Compound & Theory & Remark & Result \\
\hline
GaP(110) [F-43m]/SnO$_{2}$(100) [P4$_{2}$/mnm] heterostructure & ML-r2SCAN+rVV10 with HSE06 band edges & - & VBM of GaP relative to SnO$_{2}$ 2.67 eV \\
GaP(110) [F-43m]/CdSe(10-10) [P6$_{3}$mc] heterostructure & ML-r2SCAN+rVV10 with HSE06 band edges & - & VBM of GaP relative to CdSe 0.39 eV \\
BaCu$_{2}$S$_{2}$(100) [Pnma]/Si$_{3}$N$_{4}$(10-10) [P31c] heterostructure & ML-r2SCAN+rVV10 with HSE06 band edges & - & VBM of BaCu$_{2}$S$_{2}$ relative to Si$_{3}$N$_{4}$ 1.37 eV \\
I-42d CuAlSe2(101) on F-43m CuI(110) & ML-r2SCAN+rVV10 with HSE06 band edges & - & VBM of CuAlSe$_{2}$ relative to CuI -0.24 eV \\
P-4m2 HgCdTe2(112) [zincblende (110)] on Amm2 KNbO3(100) & ML-r2SCAN+rVV10 with HSE06 band edges & - & VBM of HgCdTe$_{2}$ relative to KNbO$_{3}$ 2.44 eV \\
LaLuO$_{3}$(100) [Pnma]/HfO$_{2}$(110) [Fm-3m] heterostructure & ML-r2SCAN+rVV10 with HSE06 band edges & - & VBM of LaLuO$_{3}$ relative to HfO$_{2}$ -0.28 eV \\
RbTmO$_{2}$(0001) [R-3m]/Ba$_{2}$PbO$_{4}$(001) [I4/mmm] heterostructure & ML-r2SCAN+rVV10 with HSE06 band edges & 4f levels left out & VBM of RbTmO$_{2}$ relative to Ba$_{2}$PbO$_{4}$ 1.60 eV \\
KLaO$_{2}$(0001) [R-3m]/Ba$_{2}$HfO$_{4}$(001) [I4/mmm] heterostructure & ML-r2SCAN+rVV10 with HSE06 band edges & - & VBM of KLaO$_{2}$ relative to Ba$_{2}$HfO$_{4}$ 1.66 eV \\
R-3m TlErS2(0001) on R-3m CsScS2(0001) & ML-r2SCAN+rVV10 with HSE06 band edges & 4f levels left out & VBM of TlErS$_{2}$ relative to CsScS$_{2}$ 0.81 eV \\
Cmm2 V2MoO8(010) on I4/mmm Ba2ZnN2(001) & ML-r2SCAN+rVV10 with HSE06 band edges & - & VBM of V$_{2}$MoO$_{8}$ relative to Ba$_{2}$ZnN$_{2}$ -1.60 eV \\
ZnSe$_{2}$(100) [Pa-3]/BaSiN$_{2}$(010) [Cmce] heterostructure & ML-r2SCAN+rVV10 with HSE06 band edges & - & VBM of ZnSe$_{2}$ relative to BaSiN$_{2}$ -0.71 eV \\
NaLuS$_{2}$(10-14) [R-3m]/GaAs(110) [F-43m] heterostructure, coincidence cell 3 & ML-r2SCAN+rVV10 with HSE06 band edges & - & VBM of NaLuS$_{2}$ relative to GaAs -1.58 eV \\
R-3m AgScO2(0001) on F-43m InAs(110), fit 3 & ML-r2SCAN+rVV10 with HSE06 band edges & - & VBM of AgScO$_{2}$ relative to InAs -0.82 eV \\
Fm-3m RbCl(100) on I4/mcm SrS2(112) & ML-r2SCAN+rVV10 with HSE06 band edges & - & VBM of RbCl relative to SrS$_{2}$ -3.77 eV \\
MgO(100) [Fm-3m]/Ga$_{2}$O$_{3}$(0001) [R-3c] heterostructure & ML-r2SCAN+rVV10 with HSE06 band edges & - & VBM of MgO relative to Ga$_{2}$O$_{3}$ 0.61 eV \\
ScNbO$_{4}$(110) [P2/c]/Na$_{2}$HgO$_{2}$(110) [I4/mmm] heterostructure & ML-r2SCAN+rVV10 with HSE06 band edges & - & VBM of ScNbO$_{4}$ relative to Na$_{2}$HgO$_{2}$ -0.52 eV \\
CuAlO$_{2}$(10-10) [P6$_{3}$/mmc]/C(100) [Fd-3m] heterostructure & ML-r2SCAN+rVV10 with HSE06 band edges & - & VBM of CuAlO$_{2}$ relative to C -0.52 eV \\
Ia-3 Y2O3(110) on Fd-3m MgAl2O4(110) & ML-r2SCAN+rVV10 with HSE06 band edges & - & VBM of Y$_{2}$O$_{3}$ relative to MgAl$_{2}$O$_{4}$ 0.60 eV \\
CsCl(110) [Pm-3m]/ZnSe$_{2}$(100) [Pa-3] heterostructure & ML-r2SCAN+rVV10 with HSE06 band edges & - & VBM of CsCl relative to ZnSe$_{2}$ -1.79 eV \\
P63/mmc GaS(0001) on Fm-3m YN(100) & ML-r2SCAN+rVV10 with HSE06 band edges & - & VBM of GaS relative to YN -1.70 eV \\
InP(110) [F-43m]/CuGaSe$_{2}$(101) [I-42d] heterostructure, coincidence cell 2 & ML-r2SCAN+rVV10 with HSE06 band edges & - & VBM of InP relative to CuGaSe$_{2}$ -0.18 eV \\
Cu$_{2}$HgSiS$_{4}$(110) [Pmn2$_{1}$]/SnS$_{2}$(0001) [P-3m1] heterostructure & ML-r2SCAN+rVV10 with HSE06 band edges & - & VBM of Cu$_{2}$HgSiS$_{4}$ relative to SnS$_{2}$ 1.53 eV \\
CaMg$_{2}$As$_{2}$(0001) [P-3m1]/MoTe$_{2}$(0001) [P6$_{3}$/mmc] heterostructure & ML-r2SCAN+rVV10 with HSE06 band edges & - & VBM of CaMg$_{2}$As$_{2}$ relative to MoTe$_{2}$ 0.90 eV \\
GaP(111)B [F-43m]/ThCu$_{2}$P$_{2}$(10-11) [P-3m1] heterostructure & ML-r2SCAN+rVV10 with HSE06 band edges & - & VBM of GaP relative to ThCu$_{2}$P$_{2}$ -0.49 eV \\